Estimates for ideal, clean interfaces

## hexagonal Sr(0001)/cubic HfO$_{2}$(110) interface
ML-predicted r2SCAN+rVV10 results
remark: this method failed a lab check: work of separation
work of interfacial separation: 1.3 J/m^2

## P4/mmm TiAlN2(001) [rock salt (100)] on I-42d MgGeP2(101)
ML-predicted r2SCAN+rVV10 results
remark: this method failed a lab check: work of separation
work of interfacial separation: 1.4 J/m^2